Predictions of a model fitted to DFT for possibly hypothetical materials (not simulated directly)

## tetragonal YSi2(001) with a VH2(111) overlayer
ML-r2SCAN+rVV10 results
Φ(VH2) − Φ(YSi2): -0.02 eV